Estimates from a network trained on simulations (not calculations)

Q: What does ML-r2SCAN+rVV10 give for C15 PrMg₂(111) grown on α-V₃S(101) (remark: this method failed a lab check)?
A: The interface separation energy is 2.45 J/m².

Q: What does ML-r2SCAN+rVV10 give for bilayer Zn2Ga2Se5 (remark: this method failed a lab check)?
A: The separation work is 0.307 J/m².

Task: estimate the ML-HSE06 result for C₉H₁₁ClN₂O [P1̄, triclinic].
Answer: estimated band gap E_g 3.87 eV

Task: estimate the ML-HSEsol result for Y3AlS6 [Cmc21] (remark: without LO-TO splitting).
Answer: highest-frequency Γ mode without LO–TO splitting 474 cm^-1